Machine-learning estimates, not calculations

ML-predicted HSE06 predicts that Be on Hf's site next to Si on Hf's site in polar orthorhombic HfO2 [Pca21] (remark: shallow levels aren't counted) has a 0/-2 level, VBM-referenced of 1.65 eV.